Machine-learning estimates, not calculations

formula, theory, remark, work of separation per unit area [J/m2]
tetragonal Nb3B2 (111)/D03 Fe3Si (111) interface, ML-r²SCAN+rVV10, -, 4.7
hexagonal Pt2B (10-10)/hexagonal V2AlC (0001) interface, ML-r²SCAN+rVV10, -, 5.2
P63/mmc Ti3AlC2(0001) on Pm-3m TiIr3(111), ML-r²SCAN+rVV10, -, 5.5
tetragonal Zr3Ge (100)/tetragonal Zr3Te (100) interface, ML-r²SCAN+rVV10, -, 3.3
hexagonal LaGa2 (0001)/cubic MnO (100) interface, ML-r²SCAN+rVV10, this method failed a lab check: work of separation, 1.4
cubic NiAl (111)/orthorhombic ZrSi (001) interface, ML-r²SCAN+rVV10, -, 3.7
delafossite PtCoO2 (0001)/orthorhombic Ta3S2 (010) interface, ML-r²SCAN+rVV10, -, 2.4
monoclinic ZrO2 (11-1)/orthorhombic Ag2GeS3 (100) interface, ML-r²SCAN+rVV10, -, 0.4
α-W (110)/tetragonal Zr3Te (110) interface, ML-r²SCAN+rVV10, -, 4.6
Fm-3m Pt(110) on P63/mmc PdTe(10-10), ML-r²SCAN+rVV10, -, 2.4
cubic Ca (100)/monoclinic Ni3Sn4 (100) interface, ML-r²SCAN+rVV10, -, 2.3
rhombohedral B13C2 (01-12)/cubic LaB6 (111) interface, ML-r²SCAN+rVV10, -, 2.8